Output of a DFT surrogate for materials that may not exist

ML-r²SCAN+rVV10 run on single-layer GeS/Cd(0001) finished: unrelaxed work of adhesion = 0.50 J m⁻²
ML-DFT-r2SCAN run on Ti2NiMo12Ir (Pm-3) finished: shear modulus G = 109 GPa
ML-r²SCAN+rVV10 with HSE06 band edges run on cubic ZrRu(100)/rock-salt MgO(100) contact, coincidence cell 2 (remark: this method failed a lab check) finished: barrier height ΦBn = 2.77 eV
ML-r²SCAN+U run on Ti3Fe2Si2O10 (P21), at 300 K finished: κL (isotopically pure) = 5.5 W/mK
ML-DFT-r2SCAN run on amorphous Ti0.38Ta0.37Nb0.25O2.31 (remark: a learned potential made the glass) finished: static dielectric constant = 23.8
ML-r²SCAN+U run on MoVO3 (P21/c) (remark: without LO-TO splitting) finished: ω_max(Γ) = 664 cm⁻¹
ML-r²SCAN+rVV10 run on amorphous Zr0.7Y0.18Te0.12O1.91 (remark: a learned potential made the glass) finished: material density = 5.46 g/cm3
ML-r²SCAN+rVV10 run on orthorhombic Bi2GeO5(100) on top of kagome CoSn(10-10) (remark: this method failed a lab check) finished: work of separation = 1.65 J m⁻²
ML-r²SCAN+rVV10 run on rhombohedral RbDyS2(0001) on top of tetragonal CrO2(100), coincidence cell 2 (remark: this method failed a lab check) finished: work of separation = 0.67 J m⁻²
ML-DFT-r2SCAN run on As2C (P-31m), (0001) surface finished: workfunction = 4.57 eV
ML-r²SCAN+rVV10 run on P-3m1 Ta2C(0001) on Immm Ti3B4(001) (remark: this method failed a lab check) finished: work of separation = 3.96 J m⁻²
ML-r²SCAN+rVV10 run on NaLiGe4Br10 (No. 44) finished: E_f = -0.82 eV per atom
ML-DFT-HSE06 run on BaSiB2Se6 (No. 1), Ba on the Si site (Ba_Si) (remark: further charges may be stable) finished: (0/+) CTL above the VBM = 0.55 eV
ML-r²SCAN+U run on CaFeGa3 (No. 221), neutral Fe vacancy (V_Fe), at the Fe-rich extreme finished: E_f = 1.26 eV
ML-DFT-HSE06 run on Mg4Sn3O10 (No. 61) finished: predicted bandgap energy = 4.06 eV
ML-r²SCAN+rVV10 with HSE06 band edges run on P63/mmc Cr2AlC(0001) on I4/mmm Bi2O2Te(103) (remark: this method failed a lab check) finished: barrier height ΦBn = -0.43 eV
an ML model of the study of adsorption in HSE06+D4 (starting from r²SCAN's structures) run on Y12ZrCoSiIr9 (11-21) (No. 189) finished: H adsorption energy (HSE06+D4) = -1.21 eV
ML-DFT-HSE06 run on CaMgTi3O8 (No. 2) finished: predicted bandgap energy = 4.78 eV
ML-DD-RSH-CAM with spin-orbit coupling run on Li3VSe4 (P-43m) finished: predicted bandgap energy = 3.66 eV
ML-DFT-r2SCAN run on Mn3Zn22 (C2/m), Zn and Mn on each other's sites, charge: 0 finished: defect formation energy E_form of a closely spaced antisite pair = 0.18 eV
ML-r²SCAN+rVV10 with HSE06 band edges run on cubic SrPd2(111)/tetragonal Ba2ZnN2(110) contact, coincidence cell 4 (remark: this method failed a lab check) finished: barrier height ΦBn = 0.03 eV
ML-DFT-HSE06 run on CdVSbO6 (No. 60) finished: electronic contribution to the dielectric constant = 4.63
ML-DFT-r2SCAN run on Mg3WGd2N6 (No. 156) finished: E_f = -1.20 eV per atom
ML-r²SCAN+rVV10 run on AgZrO4 (No. 90) finished: me* = 4.5 m₀